Properties predicted by machine learning for real and hypothetical materials:

[ML-r2SCAN with HSE06's shift] amorphous Ga₁₇Se₃₄S₄₉ (remark: a learned potential made the glass; this method failed a lab check): estimated Tauc gap = 1.51 eV
[ML-r2SCAN with HSE06's shift] amorphous Ge₁₉Te₇₆Se₅ (remark: a learned potential made the glass; this method failed a lab check): estimated Tauc gap = 0.65 eV